# ML estimates for real and hypothetical materials (not calculations)

According to ML-r²SCAN+rVV10, P-3m1 CaMg2As2(0001) on Cmc21 Ca3Ti2O7(100), fit 2 (remark: this method failed a lab check) has a work of separation per unit area of 1.21 J/m². According to ML-r²SCAN+rVV10, Pnma YAlO3(001) on P21/c LaTaO4(100) (remark: this method failed a lab check) has a work of separation per unit area of 1.62 J/m². According to ML-r²SCAN+rVV10, LaP(100) (Fm-3m) with a NbSi2(10-11) (P6222) overlayer (remark: this method failed a lab check) has a work of separation per unit area of 1.66 J/m². According to ML-r²SCAN+rVV10, P63/mmc Al5C3N(0001) on Fm-3m MgS(100) (remark: this method failed a lab check) has a work of separation per unit area of 0.57 J/m². According to ML-r²SCAN+rVV10, TeO3(10-11) (R-3c) with a SnO2(100) (P42/mnm) overlayer (remark: this method failed a lab check) has a work of separation per unit area of 1.96 J/m². According to ML-r²SCAN+rVV10, GaSe(0001) (P-6m2) with a Pd4Se(001) (P-421c) overlayer (remark: this method failed a lab check) has a work of separation per unit area of 1.05 J/m². According to ML-r²SCAN+rVV10, Fm-3m RbH(100) on F-43m GaN(100) (remark: this method failed a lab check) has a work of separation per unit area of 1.62 J/m². According to ML-r²SCAN+rVV10, P-6m2 GaSe(0001) on R-3m CuInO2(11-20), fit 2 (remark: this method failed a lab check) has a work of separation per unit area of 0.43 J/m². According to ML-r²SCAN+rVV10, P4/nmm ZrS(001) on R-3 La4Ti3O12(0001) (remark: this method failed a lab check) has a work of separation per unit area of 0.71 J/m². According to ML-r²SCAN+rVV10, Zn3Mo2O9(001) (P21/m) with a NaCl(100) (Fm-3m) overlayer (remark: this method failed a lab check) has a work of separation per unit area of 0.52 J/m². According to ML-r²SCAN+rVV10, Cu2O(110) (Pn-3m) with a NbN(10-11) (P-6m2) overlayer, lattice match 2 (remark: this method failed a lab check) has a work of separation per unit area of 3.89 J/m². According to ML-r²SCAN+rVV10, WO3(001) (P4/nmm) with a RuO2(110) (P42/mnm) overlayer (remark: this method failed a lab check) has a work of separation per unit area of 0.65 J/m². According to ML-r²SCAN+rVV10, Cu(111) (Fm-3m) with a NdMg2(111) (Fd-3m) overlayer, lattice match 2 (remark: this method failed a lab check) has a work of separation per unit area of 2.60 J/m². At the ML-r²SCAN+rVV10 level, Fm-3m NiSi2(110) on Fd-3m C(100) (remark: this method failed a lab check) shows a work of separation per unit area of 4.02 J/m². According to ML-r²SCAN+rVV10, Rb2O(110) (Fm-3m) with a MoO3(100) (Pnma) overlayer, lattice match 2 (remark: this method failed a lab check) has a work of separation per unit area of 1.00 J/m². According to ML-r²SCAN+rVV10, P-31m Ta2N(0001) on I4/mcm Fe2B(101) (remark: this method failed a lab check) has a work of separation per unit area of 5.38 J/m². According to ML-r²SCAN+rVV10, NdScO3(100) (Pnma) with a TiN(100) (Fm-3m) overlayer, lattice match 2 (remark: this method failed a lab check) has a work of separation per unit area of 1.39 J/m². According to ML-r²SCAN+rVV10, CuInO2(01-12) (R-3m) with an YPd3(110) (Pm-3m) overlayer (remark: this method failed a lab check) has a work of separation per unit area of 1.92 J/m². According to ML-r²SCAN+rVV10, Ag3AsS3(11-20) (R3c) with a ScTaO4(110) (P2/c) overlayer (remark: this method failed a lab check) has a work of separation per unit area of 0.61 J/m². At the ML-r²SCAN+rVV10 level, InGaAs2(100) (P-4m2) [zincblende (110)] with a ZnSb2O6(100) (P42/mnm) overlayer (remark: this method failed a lab check) shows a work of separation per unit area of 1.27 J/m². According to ML-r²SCAN+rVV10, GaN(110) (F-43m) with a Mn3Ga(001) (I4/mmm) overlayer, lattice match 2 (remark: this method failed a lab check) has a work of separation per unit area of 2.66 J/m². According to ML-r²SCAN+rVV10, Pm-3m ScRh3(100) on P63/mmc NiSb(0001) (remark: this method failed a lab check) has a work of separation per unit area of 4.11 J/m². At the ML-r²SCAN+rVV10 level, CuAl2(211) (I4/mcm) with an AuSn4(010) (Ccce) overlayer (remark: this method failed a lab check) shows a work of separation per unit area of 1.49 J/m². According to ML-r²SCAN+rVV10, Ba3Nb2O8(01-12) (R-3m) with a TaS2(0001) (P63/mmc) overlayer, lattice match 2 (remark: this method failed a lab check) has a work of separation per unit area of 0.41 J/m². At the ML-r²SCAN+rVV10 level, CaGa4O7(100) (C2/c) with a RbTbS2(10-14) (R-3m) overlayer (remark: this method failed a lab check) shows a work of separation per unit area of 1.41 J/m². According to ML-r²SCAN+rVV10, I4/mcm Hf2Ge(101) on P-4m2 AlInAs2(112) [zincblende (110)] (remark: this method failed a lab check) has a work of separation per unit area of 1.95 J/m². According to ML-r²SCAN+rVV10, GeAsSe(001) (Pnna) with a BiSe2(100) (C2/m) overlayer (remark: this method failed a lab check) has a work of separation per unit area of 0.30 J/m². According to ML-r²SCAN+rVV10, ZnSe(110) (F-43m) with a Co2FeSi(100) (Fm-3m) overlayer (remark: this method failed a lab check) has a work of separation per unit area of 1.94 J/m². At the ML-r²SCAN+rVV10 level, Al2O3(11-23) (R-3c) with an InSb(100) (F-43m) overlayer (remark: this method failed a lab check) shows a work of separation per unit area of 0.85 J/m². At the ML-r²SCAN+rVV10 level, SrTiO3(110) (Pm-3m) with a Ti6O(10-10) (P-31c) overlayer, lattice match 2 (remark: this method failed a lab check) shows a work of separation per unit area of 2.55 J/m². At the ML-r²SCAN+rVV10 level, GaAs(110) (F-43m) with a MgGeN2(010) (Pna21) overlayer (remark: this method failed a lab check) shows a work of separation per unit area of 1.13 J/m². At the ML-r²SCAN+rVV10 level, AlInP2(112) (P-4m2) [zincblende (110)] with a Be2C(111) (Fm-3m) overlayer (remark: this method failed a lab check) shows a work of separation per unit area of 0.57 J/m².